Machine-learning estimates, not calculations

Compound, Space group, System, Method, Result
4H-SiC, -, first-neighbour pair formed by O occupying one Si site and the As-on-C substitution, surrogate HSE06, complex binding energy with E_F at mid-gap 1.79 eV
m-HfO2, -, Be atom occupying a Hf site next to a C interstitial, ML-HSE06, binding energy associated with Be_Hf(-2) + C_i(-2) → Be_Hf–C_i(-4) -0.03 eV
zinc-blende InP, F-43m, one Zn atom in place of a host In atom as a nearest neighbour of Na at a site normally held by In, ML-estimated HSE06, binding energy associated with Na_In(-1) + Zn_In(-1) → Na_In–Zn_In(-2) -0.05 eV
wurtzite GaN, -, Mo_Ga-P_N pair, surrogate HSE06, binding energy of the +1 complex 0.43 eV
zircon-type HfSiO4, -, defect pair of the vanadium interstitial and lanthanum incorporated on the hafnium sublattice, ML-estimated HSE06, binding energy (energy released on pairing) for La(Hf)⁻ + vanadium(i)²⁻ -> (La(Hf)-vanadium(i))³⁻ -0.36 eV
rutile (TiO2), -, substitutional As on the Ti site and substitutional Ag on the Ti site side by side, ML-HSE06, binding energy of the complex formed via Ag_Ti(-1) + As_Ti(+1) → Ag_Ti–As_Ti(0) 0.34 eV
quartz (SiO2), P3221, single Ga atom replacing Si immediately neighbouring the I_O substitutional defect, ML-HSE06, neutral-state association energy 6.6 eV
w-AlN, -, substitutional Sc on the Al sublattice beside Ca substituting for Al, estimated HSE06, pair binding energy for a Fermi level at the conduction band's bottom -0.04 eV
"zircon, ZrSiO4", -, Lu on the Si sublattice paired with Cl on the O sublattice at nearest-neighbour distance, ML-estimated HSE06, binding energy (positive if they attract) (between neutral defects) 5.84 eV
beta-Si3N4, P63/m, Ga on N's site next to Li on Si's site, ML-HSE06, defect-pair binding energy for Ga_N(+2) + Li_Si(0) → Ga_N–Li_Si(+2) 6.36 eV
rutile GeO2, P42/mnm, Si on Ge's site next to interstitial Cu, ML-estimated HSE06, binding energy (positive if they attract) (between neutral defects) 0.2 eV
monoclinic ZrO2, -, Cl_O-S_O pair, ML-HSE06, defect-pair binding energy for Cl_O(+1) + S_O(+6) → Cl_O–S_O(+7) -0.27 eV